Machine-learning estimates for known or invented materials (not calculations):

Crystal & Space group & Method & Electronic contribution to the dielectric constant \\
\hline
CaCePa2O8 & No. 12 & ML-DFT-r2SCAN & 5.41 \\